Surrogate-model predictions

3C-SiC (space group F-43m), Bi–vacancy pair moving on the Si sublattice, singly positive; estimated r²SCAN; migration barrier 6.47 eV
tetragonal ZrO2 (space group P42/nmc), Ge_{i} diffusion, net charge 0; ML-predicted r²SCAN; migration barrier 1.27 eV